Neither calculated nor measured, every value below is a machine-learned model's estimate of what the named method would find. Some random noise has been added.

Based on surrogate HSE06, the trapping energy (energy released when the neutral cluster binds one more neutral interstitial) for an extra B atom between lattice sites added to a vacancy with one Ga on neighbouring lattice sites in Ge is estimated at about 5.42 eV.
For one C atom in place of a host Si atom located at the Si(001)/Zr5Ge3 boundary (remark: an idealized interface), the surrogate r2SCAN bulk-to-interface segregation energy is about -1.06 eV.
With surrogate r2SCAN, the segregation energy for an interstitial Ag atom at the interface between Pt2Si (ThH2 type) and SiGe(001) (remark: an idealized interface) is -2.32 eV.
Method: surrogate HSE06; property: pairwise binding energy; structure: Sb substituting for O and the Br-on-O substitution in adjacent positions in the litharge-type SnO lattice (remark: all defects neutral); value: 0.59 eV.
With the surrogate r2SCAN functional, the relaxed work of adhesion for the Nb(110)-on-CrB-type NbB(111) interface carrying an amount of Ti equivalent to 0.38 ML (remark: not checked against measurements) works out to about 3.33 J/m².
Note that the surrogate r2SCAN+rVV10 relaxed work of separation (impurity left on the energetically preferred surface) for GaN(10-10) (wurtzite structure) coated with Sn(100), with S at a coverage of 2/3 ML at the boundary (remark: this method failed its lab check) is 1.07 J/m².
The surrogate r2SCAN number for the relaxed work of separation (cost per unit area of detaching the film, with the impurity on the more favourable face) of a layer of Be(0001) on a substrate of Mo-ended MoB2(0001) (rhombohedral MoB2 structure) with 11.2 atoms/nm² of H sandwiched between them (remark: not checked against measurements) is 1.99 J/m².
Modelling a film of Ir(111) on Ru-ended caesium chloride-type RuSi(111) with 4.6 atoms of Mn per square nanometre at the interface (remark: not checked against measurements) with surrogate r2SCAN, one finds that the work of separation (relaxed, with the impurity staying on whichever surface gives the lower energy) is 4.03 J/m2.
With the surrogate HSE06 functional, the defect-pair binding energy (all species neutral, positive for attraction) for interstitial Au with Bi on the Sn sublattice as its nearest neighbour in SnO2 works out to 1.53 eV.
Density functional theory with surrogate r2SCAN puts the work of separation for Sn(100)/lithiophosphate-type Li3PO4(110) with Mg at 0.83 monolayer coverage between film and substrate (remark: not checked against measurements) at 0.5 J/m².
The pairwise binding energy for vanadium at an interstitial site directly beside the In-on-Ce substitution in CeO2 (Fm-3m) (remark: all defects neutral), according to surrogate HSE06, is 2.29 eV.
The value we adopt for the surrogate HSE06 binding energy of the C_i defect in the first coordination shell of Zn on the W sublattice in bulk 2H-WS2 (remark: all defects neutral) is 1.9 eV.
In the case of Si2N2O (Cmc21) in which the V_O defect has captured interstitial Cr, the binding energy (drop in energy from two distant neutral defects to one neutral pair) from surrogate HSE06 is 3.1 eV.
Property: solute segregation energy (energy with the dopant at its preferred interface site less that with it in the semiconductor); system: Y2Au (relaxed from COD 2018284) on Si(001) with Sn occupying one Si site at the interface (remark: an idealized interface); surrogate r2SCAN value: -0.45 eV.
This section concerns interstitial Ti at the interface of Si(111) with an overlayer of Ru (hcp) (remark: an idealized interface), whose segregation energy in surrogate r2SCAN is about -3.3 eV.
